Surrogate-model predictions

| Compound | Theory | Remark | Result |
|---|---|---|---|
| I4/mmm TiH2(112) on Pm-3m HfIr3(110) | estimated r2SCAN+rVV10 | - | interface separation energy 4.11 J m⁻² |
| Fe(110) on Sn-ended CaSnO3(010) (orthorhombic perovskite structure) | estimated r2SCAN+rVV10 | this method failed a lab check: a work of adhesion's change between two substrates | work of interfacial separation per unit area 2.4 J m⁻² |
| P4/mbm Nb₃Si₂(100)/P2₁3 RuSi(110) | estimated r2SCAN+rVV10 | this method failed a lab check: work of separation | interface separation energy 4.44 J m⁻² |
| Pm3̄m NdHg(111)/I4/mcm Hf₂Si(001) | estimated r2SCAN+rVV10 | - | interface separation energy 2.69 J m⁻² |
| P42/mnm TaO2(100) on I41/a SrAu2O4(110) | estimated r2SCAN+rVV10 | this method failed a lab check: work of separation | interface separation energy 3.03 J m⁻² |
| P6/mmm SrPd₅(0001)/Pm3̄m NdZn(111) | estimated r2SCAN+rVV10 | - | interface separation energy 3.95 J m⁻² |
| K(110)–Ga₂O₃(0001) (corundum structure) interface | estimated r2SCAN+rVV10 | this method failed a lab check: a work of adhesion's change between two substrates | work of interfacial separation per unit area 1.38 J m⁻² |
| Cmcm ZrGe2(021) on Cmcm ZrSi2(021) | estimated r2SCAN+rVV10 | - | interface separation energy 2.97 J m⁻² |
| P4₂/mnm RuO₂(110)/P6₃/mmc Ti₂GaC(0001) | estimated r2SCAN+rVV10 | - | interface separation energy 5.58 J m⁻² |
| P6₃/mmc NiSb(101̄0)/Fd3̄m LaPt₂(100) | estimated r2SCAN+rVV10 | - | interface separation energy 2.13 J m⁻² |
| Pnma NdRhO₃(011)/Fdd2 PdF₄(100) | estimated r2SCAN+rVV10 | - | interface separation energy 3.42 J m⁻² |
| Fm3̄m NiSi₂(110)/P6/mmm CoSn(202̄1) | estimated r2SCAN+rVV10 | - | interface separation energy 2.23 J m⁻² |